Surrogate-model predictions.

ML-r2SCAN predicts that a-Hf$_{0.73}$Nb$_{0.27}$O$_{2.13}$ (remark: a learned potential made the glass) has a static dielectric constant of 20.2.
ML-r2SCAN gives amorphous hafnium yttrium tin boron oxynitride (Y/(Hf+Y+Sn+B) = 0.19, Sn/(Hf+Y+Sn+B) = 0.18, B/(Hf+Y+Sn+B) = 0.12, N/(N+O) = 0.5) (remark: a learned potential made the glass) a static dielectric constant of 21.5.
ML-r2SCAN gives amorphous La57Ta43 oxide (remark: a learned potential made the glass) a static dielectric constant of 21.7.
ML-r2SCAN predicts that a-Ge$_{0.17}$Sb$_{0.17}$Se$_{0.66}$ (remark: a learned potential made the glass) has a static dielectric constant of 13.1.
ML-r2SCAN gives a-Ta$_{0.73}$Te$_{0.27}$O$_{2.37}$ (remark: a learned potential made the glass) a static dielectric constant of 20.0.
ML-r2SCAN predicts that a-Hf$_{0.84}$B$_{0.08}$Sc$_{0.08}$O$_{1.92}$ (remark: a learned potential made the glass) has a static dielectric constant of 18.2.
ML-r2SCAN predicts that a-Zn$_{0.61}$Sn$_{0.22}$Hf$_{0.17}$O$_{1.39}$ (remark: a learned potential made the glass) has a static dielectric constant of 15.3.
ML-r2SCAN predicts that amorphous lanthanum silicon calcium oxynitride (Si/(La+Si+Ca) = 0.43, Ca/(La+Si+Ca) = 0.08, N/(N+O) = 0.25) (remark: a learned potential made the glass) has a static dielectric constant of 17.4.
ML-r2SCAN predicts that a-Ge$_{0.63}$Se$_{0.1}$S$_{0.27}$ (remark: a learned potential made the glass) has a static dielectric constant of 20.5.
ML-r2SCAN predicts that a-La$_{0.38}$Si$_{0.3}$Ge$_{0.17}$Hf$_{0.15}$O$_{1.81}$ (remark: a learned potential made the glass) has a static dielectric constant of 13.9.
ML-r2SCAN gives a-Si–B–C–N (63 at.% Si, 13 at.% B, 14 at.% C and 10 at.% N, ρ = 2.429 g/cm³) (remark: a learned potential made the glass) a static dielectric constant of 17.4.
ML-r2SCAN predicts that amorphous lanthanum silicon magnesium oxynitride (Si/(La+Si+Mg) = 0.26, Mg/(La+Si+Mg) = 0.19, N/(N+O) = 0.5) (remark: a learned potential made the glass) has a static dielectric constant of 22.1.
ML-r2SCAN predicts that a-Ge$_{0.38}$Te$_{0.26}$Se$_{0.25}$S$_{0.11}$ (remark: a learned potential made the glass) has a static dielectric constant of 15.7.
ML-r2SCAN predicts that a-Zr$_{0.59}$B$_{0.22}$Pb$_{0.19}$O$_{1.7}$ (remark: a learned potential made the glass) has a static dielectric constant of 19.3.
ML-r2SCAN gives a-Ge$_{0.38}$Si$_{0.55}$S$_{0.07}$ (remark: a learned potential made the glass) a static dielectric constant of 16.8.
ML-r2SCAN predicts that a-Hf$_{0.45}$Si$_{0.36}$Mg$_{0.11}$Al$_{0.08}$O$_{1.85}$ (remark: a learned potential made the glass) has a static dielectric constant of 10.7.
ML-r2SCAN predicts that amorphous aluminum yttrium silicon oxynitride (Y/(Al+Y+Si) = 0.19, Si/(Al+Y+Si) = 0.11, N/(N+O) = 0.16) (remark: a learned potential made the glass) has a static dielectric constant of 10.4.
ML-r2SCAN gives a-Si–N (85 at.% Si and 15 at.% N, ρ = 2.321 g/cm³) (remark: a learned potential made the glass) a static dielectric constant of 16.0.
ML-r2SCAN predicts that amorphous Ge25Sb6Te34In35 (remark: a learned potential made the glass) has a static dielectric constant of 31.4.
ML-r2SCAN predicts that a-Al$_{0.6}$Zr$_{0.29}$Ti$_{0.11}$O$_{1.7}$ (remark: a learned potential made the glass) has a static dielectric constant of 14.5.
ML-r2SCAN predicts that amorphous Fe81Mg19 oxide (remark: a learned potential made the glass) has a static dielectric constant of 14.1.
ML-r2SCAN predicts that a-Si$_{0.93}$Ge$_{0.07}$O$_{2}$ (remark: a learned potential made the glass) has a static dielectric constant of 3.86.
ML-r2SCAN gives a-Ge$_{0.24}$Sb$_{0.17}$Se$_{0.59}$ (remark: a learned potential made the glass) a static dielectric constant of 16.9.
ML-r2SCAN predicts that a-Si$_{0.85}$Nb$_{0.15}$O$_{2.08}$ (remark: a learned potential made the glass) has a static dielectric constant of 4.75.